# Properties predicted by machine learning for known or invented materials

crystal  symmetry  theory  remark  result
La$_8$Ni$_2$P  Cm, monoclinic  ML-r2SCAN  -  ΔH$_f$ -0.37 eV per atom
HfSiO$_4$ with a HfNi overlayer, interfacial oxygen 7 nm⁻²  -  ML-r2SCAN  a learned potential made the glass  unrelaxed work of separation 2.58 J/m²